Estimated by a model fitted to DFT

According to surrogate r²SCAN+rVV10, Pm-3m KHgF3(100) on P-4m2 InGaAs2(100) [zincblende (110)] has a work of separation per unit area of 1.78 J/m2.
At the surrogate r²SCAN+rVV10 level, cubic GaN(111)B deposited on Li2O(111) shows a work of separation per unit area of 1.9 J/m2.
According to surrogate r²SCAN+rVV10, BaAgP(11-20) deposited on RbLaS2(0001) has a work of separation per unit area of 0.51 J/m2.
According to surrogate r²SCAN+rVV10, ScAl3(110) deposited on Nb3B2(111) has a work of separation per unit area of 3.5 J/m2.
According to surrogate r²SCAN+rVV10, Lu(10-10) deposited on CrB4(100) has a work of separation per unit area of 5.18 J/m2.
At the surrogate r²SCAN+rVV10 level, TaN(10-11) (P-62m) deposited on Zr3AlN(021) shows a work of separation per unit area of 3.72 J/m2.
At the surrogate r²SCAN+rVV10 level, Dy(0001) deposited on K2SiF6(111) (remark: this method failed a lab check: work of separation) shows a work of separation per unit area of 0.54 J/m2.
According to surrogate r²SCAN+rVV10, Co2B(211) deposited on triclinic HfZrO4(110) [baddeleyite (110)] (remark: this method failed a lab check: work of separation) has a work of separation per unit area of 1.46 J/m2.
At the surrogate r²SCAN+rVV10 level, Pa(110) deposited on SrMg(111) shows a work of separation per unit area of 1.91 J/m2.
According to surrogate r²SCAN+rVV10, RuAl(100) deposited on Nb3B2(110) has a work of separation per unit area of 5.97 J/m2.
At the surrogate r²SCAN+rVV10 level, RbBr(100) deposited on SiC(100) (F-43m) shows a work of separation per unit area of 0.51 J/m2.
At the surrogate r²SCAN+rVV10 level, NdHg(110) deposited on SrHg(100) shows a work of separation per unit area of 1.52 J/m2.
At the surrogate r²SCAN+rVV10 level, NbRuSb(100) deposited on Rb2CaH4(001) shows a work of separation per unit area of 0.85 J/m2.
According to surrogate r²SCAN+rVV10, I4/mmm Gd2BiO2(001) on Fm-3m PbTe(110) (remark: this method failed a lab check: work of separation) has a work of separation per unit area of 1.48 J/m2.
At the surrogate r²SCAN+rVV10 level, Ag(110) deposited on cubic TaN(100) shows a work of separation per unit area of 1.49 J/m2.
At the surrogate r²SCAN+rVV10 level, Zr2Si(211) deposited on MnPd(001) shows a work of separation per unit area of 3.46 J/m2.
At the surrogate r²SCAN+rVV10 level, BaAg2(112) deposited on WSi2(101) shows a work of separation per unit area of 2.07 J/m2.
According to surrogate r²SCAN+rVV10, P-3m1 ZrTe2(0001) on Cmcm Y3Ge4(001) has a work of separation per unit area of 0.93 J/m2.
At the surrogate r²SCAN+rVV10 level, SnWO4(010) deposited on cubic ZnS(110) shows a work of separation per unit area of 0.39 J/m2.
According to surrogate r²SCAN+rVV10, Pnma FeB(110) on Pnnm PtGe2(110) has a work of separation per unit area of 1.86 J/m2.
At the surrogate r²SCAN+rVV10 level, TaN(10-10) (P-6m2) deposited on BaMoO3(100) shows a work of separation per unit area of 2.25 J/m2.
At the surrogate r²SCAN+rVV10 level, P63/mmc PtSn(10-10) on F-43m AlP(100) (remark: this method failed a lab check: work of separation) shows a work of separation per unit area of 1.87 J/m2.
According to surrogate r²SCAN+rVV10, Im-3m K(100) on P-43m Cu3TaS4(100) (remark: this method failed a lab check: work of separation) has a work of separation per unit area of 1.01 J/m2.
At the surrogate r²SCAN+rVV10 level, NbTe4(110) deposited on KAuO2(011) (remark: this method failed a lab check: work of separation) shows a work of separation per unit area of 0.29 J/m2.
According to surrogate r²SCAN+rVV10, SrPd2(111) deposited on SrCl2(111) (remark: this method failed a lab check: work of separation) has a work of separation per unit area of 0.51 J/m2.
At the surrogate r²SCAN+rVV10 level, α-W(100) deposited on CuInO2(01-12) (remark: this method failed a lab check: work of separation) shows a work of separation per unit area of 2.86 J/m2.
According to surrogate r²SCAN+rVV10, LiPd(0001) deposited on K2S(111) (remark: this method failed a lab check: work of separation) has a work of separation per unit area of 0.46 J/m2.
At the surrogate r²SCAN+rVV10 level, hexagonal Co(10-11) deposited on Ba2TiSi2O8(100) (remark: this method failed a lab check: work of separation) shows a work of separation per unit area of 0.84 J/m2.
According to surrogate r²SCAN+rVV10, GaAs(110) deposited on CaZrO3(010) has a work of separation per unit area of 0.93 J/m2.
According to surrogate r²SCAN+rVV10, CaAg(001) deposited on Pt(100) has a work of separation per unit area of 3.69 J/m2.
At the surrogate r²SCAN+rVV10 level, PdSi(011) deposited on TbTe(100) shows a work of separation per unit area of 1.45 J/m2.
At the surrogate r²SCAN+rVV10 level, Sc3InN(100) deposited on Al(100) shows a work of separation per unit area of 2.35 J/m2.